Output of a DFT surrogate for materials that may not exist (not calculations):

Calculations on β-Al0.75In0.5Ga0.75O3/β-Al0.5Ga1.5O3 on β-Al0.25Ga1.75O3(010) with an ML model of a dielectric-dependent hybrid+SOC (remark: this method failed a lab check) yield a hole barrier from the first layer into the second of 0.00 eV.

With ML-r²SCAN+rVV10, we obtain for K<sub>8</sub>As<sub>2</sub>Te (space group Immm) a hole mass of 3.9 m_e.

With ML-r²SCAN+rVV10, we obtain for Ba<sub>2</sub>AsI (space group R-3m) a mean lattice thermal conductivity with one isotope of each element at 300 K by the Boltzmann equation in r2SCAN of 1.94 W/(m K).

Calculations on a La-for-vanadium substitution in Zn<sub>4</sub>V<sub>2</sub>O<sub>9</sub> (space group P2<sub>1</sub>) with ML-HSE06 (remark: further charges may be stable) yield a transition level above valence band (+1/0) of 1.01 eV.

Calculations on Ga in dilute solid solution in face-centered cubic palladium with ML-r²SCAN yield a heat of solution from its element of -2.02 eV.

Calculations on La<sub>2</sub>PdAu<sub>3</sub>Bi<sub>4</sub> (space group P-4m2) with ML-r²SCAN+rVV10 yield a plasma frequency of 3.49 eV.

Calculations on Zr<sub>0.61</sub>Sc<sub>0.2</sub>Lu<sub>0.13</sub>Ti<sub>0.06</sub>O<sub>1.84</sub> glass with ML-r²SCAN with HSE06's shift (remark: a learned potential made the glass; this method failed a lab check) yield a predicted Tauc gap of 4.70 eV.

Calculations on a La-for-Ba substitution in Ba<sub>2</sub>PtSnO<sub>6</sub> (space group P2<sub>1</sub>/c) with ML-r²SCAN with HSE06 band edges (remark: further charges may be stable) yield a transition level above valence band (+1/0) of 2.04 eV.

With ML-r²SCAN with HSE06 band edges, we obtain for a Ru-for-Sc substitution in CaAgScS<sub>3</sub> (space group P2<sub>1</sub>/m) (remark: further charges may be stable) a transition level above valence band (0/-1) of 0.84 eV.

Calculations on Bi vacancy hopping in VBi<sub>4</sub>As<sub>3</sub>Se<sub>12</sub>S<sub>4</sub> (space group P1) (ion charge: 3, path: the easiest) with ML-HSE06 on a learned potential's paths yield a migration barrier of 1.14 eV.

Calculations on monoclinic yttrium orthosilicate (10-1) covered by cubic Sr<sub>3</sub>SnO(100), fit 2 with ML-r²SCAN+rVV10 (remark: this method failed a lab check) yield a work of separation of 1.32 J/m².

With ML-r²SCAN, we obtain for YSc<sub>2</sub>Sn (space group Cmcm) a plasma frequency of 1.83 eV.